Neural-network predictions for real and hypothetical materials.

| Compound | Space group | Case | Functional | Remark | Result |
|---|---|---|---|---|---|
| BaTh₂NpN₅(112̄0) surface | R3, no. 146 | - | ML-DFT (r2SCAN) | - | ionization potential 2.76 eV |
| Ca₂IrIn₃ | P6₃/mmc, no. 194 | - | ML-r²SCAN, quasi-harmonic to first order | - | mean linear thermal expansion at 300 K by r2SCAN 14.8 10⁻⁶/K |
| Mg₂Bi₃Pd₃Pt₅ | Imma, no. 74 | - | ML-DFT (r2SCAN) | - | estimated band gap 0.00 eV |
| Ba2Ge3O8 | C2/m | - | ML-r²SCAN+U | - | hole mass 3.04 m_e |
| bilayer AlS | - | - | ML-r²SCAN+rVV10 | this method failed a lab check | work of separation 0.225 J/m² |
| CuO (cupric oxide) | C2/c, no. 15 | (101) facet | ML-r²SCAN+U+rVV10 | - | surface energy 1.41 J/m² |
| amorphous silicon tantalum titanium oxide (Ta/(Si+Ta+Ti) = 0.3, Ti/(Si+Ta+Ti) = 0.14) | - | - | ML-DFT (r2SCAN) | a learned potential made the glass | formation energy -2.94 eV/atom |
| junction between β-Ga₁.₂₅Al₀.₇₅O₃ and β-Al₁.₂₅In₀.₂₅Ga₀.₅O₃ (substrate: β-Al₀.₅Ga₁.₅O₃(010)) | - | - | an ML model of a dielectric-dependent hybrid with spin–orbit coupling | this method failed a lab check | electron barrier from the first layer into the second -0.07 eV |